Estimates for ideal, clean interfaces

ZrGe(001) covered by ZrH2(101) by ML-estimated r2SCAN+rVV10 -> work of separation per unit area 2 J/m²
CsICl2(01-12) covered by Cu2SnTe3(010) by ML-estimated r2SCAN+rVV10 (remark: this method failed a lab check: work of separation) -> work of separation per unit area 0.3 J/m²
LiI(100) covered by MgAu(100) by ML-estimated r2SCAN+rVV10 (remark: this method failed a lab check: work of separation) -> work of separation per unit area 0.4 J/m²
ZrN(100) covered by YPo(100) by ML-estimated r2SCAN+rVV10 -> work of separation per unit area 1.2 J/m²
I41/amd ZrSiO4(110) on Pnma TlF3(010) by ML-estimated r2SCAN+rVV10 -> work of separation per unit area 1.4 J/m²
film of Rh(001) on Ta-terminated TaN(10−11) (tungsten carbide type) by ML-estimated r2SCAN+rVV10 (remark: this method has passed no lab check, and failed one on pairs that react) -> interface separation energy 5.4 J/m²
Ti(10-11) covered by W2B(101) by ML-estimated r2SCAN+rVV10 -> work of separation per unit area 5.7 J/m²
ZrGe(001) covered by PtTe(0001) by ML-estimated r2SCAN+rVV10 -> work of separation per unit area 1.4 J/m²
RbBr(100) covered by fcc Co(100) by ML-estimated r2SCAN+rVV10 (remark: this method failed a lab check: work of separation) -> work of separation per unit area 0.3 J/m²
cubic HfO2(111) covered by cubic GeTe(100) by ML-estimated r2SCAN+rVV10 -> work of separation per unit area 0.5 J/m²
ZnTiO3(0001) covered by Mo(110) by ML-estimated r2SCAN+rVV10 (remark: this method failed a lab check: work of separation) -> work of separation per unit area 1.7 J/m²
Fm-3m ScSe(100) on Cmcm YSi(001) by ML-estimated r2SCAN+rVV10 -> work of separation per unit area 1.4 J/m²
film of Fe(110) on scheelite-type HfGeO4(112) by ML-estimated r2SCAN+rVV10 (remark: this method failed a lab check: a work of adhesion's change between two substrates) -> interface separation energy 2.3 J/m²
KNbO3(010) covered by Yb(111) by ML-estimated r2SCAN+rVV10 (remark: this method failed a lab check: work of separation) -> work of separation per unit area 1.7 J/m²
Ag2BaS2(0001) covered by Ga(001) by ML-estimated r2SCAN+rVV10 (remark: this method failed a lab check: work of separation) -> work of separation per unit area 1.2 J/m²
MgTe2(100) covered by InTe(100) by ML-estimated r2SCAN+rVV10 (remark: this method failed a lab check: work of separation) -> work of separation per unit area 0.4 J/m²
I4/mmm TiGa3(101) on I-42m Cu2CdSiTe4(110) by ML-estimated r2SCAN+rVV10 (remark: this method failed a lab check: work of separation) -> work of separation per unit area 1.3 J/m²
CaZrO3(010) covered by Cu3TaSe4(100) by ML-estimated r2SCAN+rVV10 -> work of separation per unit area 1 J/m²
ScAl3(100) covered by CaAg(001) by ML-estimated r2SCAN+rVV10 -> work of separation per unit area 2 J/m²
Pm-3m VIr3(110) on R-3m SnSb2Te4(0001) by ML-estimated r2SCAN+rVV10 (remark: this method failed a lab check: work of separation) -> work of separation per unit area 2.5 J/m²
K2SnCl6(110) covered by Gd2BiO2(001) by ML-estimated r2SCAN+rVV10 (remark: this method failed a lab check: work of separation) -> work of separation per unit area 2.2 J/m²
P21/c Co2Al9(001) on P4/nmm BaHCl(101) by ML-estimated r2SCAN+rVV10 (remark: this method failed a lab check: work of separation) -> work of separation per unit area 0.9 J/m²
Ti3Se4(10-10) covered by Ru7B3(10-10) by ML-estimated r2SCAN+rVV10 -> work of separation per unit area 2.8 J/m²
I-42m Zr3GeO8(001) on Fm-3m RbBr(100) by ML-estimated r2SCAN+rVV10 -> work of separation per unit area 0.4 J/m²
Fm-3m LaMg3(100) on P63/mcm Ti5Si3(10-10) by ML-estimated r2SCAN+rVV10 -> work of separation per unit area 2.3 J/m²
AgInO2(01-12) covered by bcc W(100) by ML-estimated r2SCAN+rVV10 (remark: this method failed a lab check: work of separation) -> work of separation per unit area 3.2 J/m²
cubic ZrO2(111) covered by Ni(100) by ML-estimated r2SCAN+rVV10 (remark: this method failed a lab check: work of separation) -> work of separation per unit area 1.7 J/m²
I4/mmm In(001) on Pm-3m BaMoO3(100) by ML-estimated r2SCAN+rVV10 -> work of separation per unit area 1.1 J/m²
I4/mmm WSi2(101) on P63/mmc Os(10-10) by ML-estimated r2SCAN+rVV10 -> work of separation per unit area 5.2 J/m²
In(101) covered by YSe(100) by ML-estimated r2SCAN+rVV10 -> work of separation per unit area 1.1 J/m²
film of In(101) on zircon-type YVO4(100) by ML-estimated r2SCAN+rVV10 (remark: this method failed a lab check: a work of adhesion's change between two substrates) -> interface separation energy 0.5 J/m²
rhombohedral Ga2O3(10-11) covered by ZrRu(100) by ML-estimated r2SCAN+rVV10 (remark: this method failed a lab check: work of separation) -> work of separation per unit area 3.6 J/m²